Read every value below as a machine-learned estimate of what the stated method would give, not as a calculation or measurement. Some random noise has been added.

Turning to a substitutional Bi atom in the interfacial region of Cr/Ge(111) (remark: an idealized interface), the ML-r²SCAN interface segregation energy (referenced to the dopant inside the semiconductor, negative if the best interface site attracts it) amounts to about -0.9 eV.
Density functional theory with ML-r2SCAN+rVV10 puts the relaxed work of separation for Sn(100) on Co-terminated CoSi(111) with Zr at a coverage of 1/2 ML between them (remark: this method has passed no lab check, and failed one on pairs that react) at 2.55 J/m2.
The pair binding energy for neutral defects (isolated defects minus complex) that ML-HSE assigns to the Br_Te-Nb_i associate in ZnTe is 0.2 eV.
Within ML-r²SCAN, the best-site segregation energy for an extra Fe atom between lattice sites located at the Ge(001)/AuZn (relaxed from COD 1510322) boundary (remark: an idealized interface) comes to -1.7 eV.
